{"compound": "AuGa on c-BN(001)", "method": "ML-r²SCAN with HSE06 band edges", "remark": "this method failed a lab check", "n-type barrier height [eV]": 3.16}
{"compound": "Sc", "space_group": "Fm-3m, #225", "system": "manganese dissolved at low concentration", "method": "ML-r2SCAN meta-GGA", "heat of solution ΔH_sol from the pure element [eV]": 0.22}